Surrogate-model predictions

At the surrogate r²SCAN+rVV10 level, Nb(111) deposited on InS(101) (remark: this method failed a lab check: work of separation) shows a work of separation of 3.09 J/m². According to surrogate r²SCAN+rVV10, YP(100) deposited on PtGe2(010) has a work of separation of 1.34 J/m². At the surrogate r²SCAN+rVV10 level, Pm-3m LaB6(111) on P63/mmc V2GaC(0001) shows a work of separation of 4.02 J/m². According to surrogate r²SCAN+rVV10, CoCr2O4(100) deposited on InP(100) has a work of separation of 2.32 J/m². According to surrogate r²SCAN+rVV10, Zr5Te6(10-11) deposited on InP(110) (remark: this method failed a lab check: work of separation) has a work of separation of 0.81 J/m². At the surrogate r²SCAN+rVV10 level, CaSe(100) deposited on BaZrN2(001) shows a work of separation of 0.96 J/m². According to surrogate r²SCAN+rVV10, YbIn(110) deposited on RbDyO2(10-14) (remark: this method failed a lab check: work of separation) has a work of separation of 1.01 J/m². According to surrogate r²SCAN+rVV10, IrSb3(110) deposited on ScAuSn(110) has a work of separation of 2.31 J/m². At the surrogate r²SCAN+rVV10 level, Ag2O(110) deposited on Ba2ZnSb2(010) shows a work of separation of 1.67 J/m². According to surrogate r²SCAN+rVV10, Nb(100) deposited on Zr5Te4(100) has a work of separation of 1.89 J/m². At the surrogate r²SCAN+rVV10 level, Pm-3m ScF3(100) on R-3m CuAlO2(01-12) shows a work of separation of 1.06 J/m². At the surrogate r²SCAN+rVV10 level, Cr3C2(100) deposited on Fe(100) shows a work of separation of 5.05 J/m². At the surrogate r²SCAN+rVV10 level, LiGa(111) deposited on YGe(010) shows a work of separation of 1.57 J/m². According to surrogate r²SCAN+rVV10, ScTe(10-10) deposited on BeTe(111)B (remark: this method failed a lab check: work of separation) has a work of separation of 0.24 J/m². At the surrogate r²SCAN+rVV10 level, V2C(110) deposited on InGaSb2(100) [zincblende (110)] (remark: this method failed a lab check: work of separation) shows a work of separation of 3.25 J/m². According to surrogate r²SCAN+rVV10, KLaO2(0001) deposited on ε-GaSe(0001) has a work of separation of 0.22 J/m².